Output of a DFT surrogate for real and hypothetical materials (not calculations).

Crystal, Symmetry, System, Theory, Remark, E_form (E_F at midgap) [eV]
Pd3As2S8, No. 8, "point defect V_{S}, Δμ at the growth limit of lowest defect ΔH_f", ML-r2SCAN+rVV10 with HSE06 band edges, further charges may be stable, 0.74